Rough figures, taken from calculations and perturbed at random

ZrSiO4 [I41/amd], F on O's site next to a vacancy of Zr | approximate HSE06 hybrid DFT (remark: the host may rearrange around F_O–v_Zr(+2); a lower state of F_O–v_Zr(+2) may be missing; the host may rearrange around v_Zr(+1); a lower state of v_Zr(+1) may be missing) | binding energy (positive if they attract) (F_O(+1) + v_Zr(+1) → F_O–v_Zr(+2)) 1.19 eV
HfZrO4 [Pc, #7], W-Y pair (W_{Hf}–Y_{Zr}), modeled as an ordered alloy | approximate HSE06 hybrid DFT (remark: some electrons of W_Hf–Y_Zr(-5) may be the host's own; some electrons of W_Hf(-4) may be the host's own) | binding energy (positive if they attract) (W_Hf(-4) + Y_Zr(-1) → W_Hf–Y_Zr(-5)) -0.29 eV
α-quartz SiO2 [P3221], Sn on Si's site next to interstitial F | approximate HSE06 hybrid DFT (remark: Sn_Si–F_i can rearrange into a lower defect; F_i can rearrange into a lower defect) | binding energy (positive if they attract) (Sn_Si(0) + F_i(0) → Sn_Si–F_i(0)) 0.57 eV
diamond cubic Si, Zn-C pair (Zn_{Si}–C_{i}) | approximate HSE06 hybrid DFT (remark: Zn_Si–C_i can rearrange into a lower defect) | binding energy (positive if they attract) (Zn_Si(-1) + C_i(0) → Zn_Si–C_i(-1)) 1.34 eV
wurtzite AlN, C-H pair (C_{N}–H_{i}) | approximate HSE06 hybrid DFT | binding energy (positive if they attract) (between neutral defects) 4.33 eV
monoclinic HfO2, Sr-Ta pair (Sr_{Hf}–Ta_{Hf}) | approximate HSE06 hybrid DFT | binding energy (positive if they attract) (Sr_Hf(-2) + Ta_Hf(-1) → Sr_Hf–Ta_Hf(-3)) -0.73 eV
cubic Y2O3 [Ia-3, #206], Al-vacancy pair (Al_{Y}–Va_{Y}) | approximate HSE06 hybrid DFT | binding energy (positive if they attract) (Fermi level at mid-gap) 0.28 eV
zincite (ZnO), Cu-Li pair (Cu_{Zn}–Li_{Zn}) | approximate HSE06 hybrid DFT (remark: Li_Zn probably holds its hole too weakly here) | binding energy (positive if they attract) (Cu_Zn(0) + Li_Zn(-1) → Cu_Zn–Li_Zn(-1)) -0.01 eV
Cu2O [Pn-3m], Mg on Cu's site next to a vacancy of O | approximate HSE06 hybrid DFT (remark: Mg_Cu–v_O(0) has rearranged away from the named sites) | binding energy (positive if they attract) (between neutral defects) 0.61 eV
alpha-BeO, F-vacancy pair (F_{O}–Va_{Be}) | approximate HSE06 hybrid DFT | binding energy (positive if they attract) (F_O(+1) + v_Be(0) → F_O–v_Be(+1)) 1.19 eV
bixbyite In2O3 [Ia-3], N on O's site next to interstitial F | approximate HSE06 hybrid DFT (remark: N_O–F_i(0) can rearrange into a lower defect; the host may rearrange around N_O–F_i(0); N_O–F_i can rearrange into a lower defect; F_i can rearrange into a lower defect) | binding energy (positive if they attract) (between neutral defects) 1.59 eV
4H-SiC [P63mc, #186], Al-Mg pair (Al_{Si}–Mg_{Si}) | approximate HSE06 hybrid DFT | binding energy (positive if they attract) (Al_Si(-1) + Mg_Si(+1) → Al_Si–Mg_Si(0)) 0.27 eV